Formula & Symmetry & System & Functional & Diffusion barrier [eV] \\
\hline
CoSr2SbO6 & C2/m & Sr vacancy (V_Sr) diffusion, ion charge: 2, path: the easiest & ML-r2SCAN+U on a learned potential's paths & 3.0 \\
SePt3 & I4/mmm & Pt vacancy (V_Pt) diffusion, path: the easiest & ML-r2SCAN on a learned potential's paths & 1.5 \\
LaRhCo2 & P21/m & Co migration by the vacancy mechanism, path: the easiest & ML-r2SCAN on a learned potential's paths & 1.2 \\
Fe4Sb3As & P-43m & Fe diffusing interstitially, path: the easiest & ML-r2SCAN+rVV10 on a learned potential's paths & 0.8 \\
AlZr2C & P63/mmc & Al vacancy (V_Al) diffusion, path: the easiest & ML-r2SCAN on a learned potential's paths & 0.8 \\
TaSc7N8 & Fm-3m & N vacancy (V_N) diffusion, path: the easiest & ML-r2SCAN on a learned potential's paths & 4.0 \\
Cu3NiGe8 & Pm-3m & Ge migration by the interstitial mechanism, path: the easiest & ML-r2SCAN on a learned potential's paths & 0.2 \\
Ru3Si & Pm-3n & Ru vacancy (V_Ru) diffusion, path: the easiest & ML-r2SCAN on a learned potential's paths & 1.4 \\